# Estimates from a network trained on simulations for possibly hypothetical materials (not first-principles results)

| Compound | Theory | Remark | Reversible work per unit area to separate the interface into two free surfaces [J/m2] |
|---|---|---|---|
| CoAl(110) bonded to Zr-terminated Zr2SnC(0001) | ML-r2SCAN+rVV10 | this method failed a lab check | 4.26 |
| Pb(001) on BaO(110) (rock salt structure) | ML-r2SCAN+rVV10 | this method failed a lab check | 0.84 |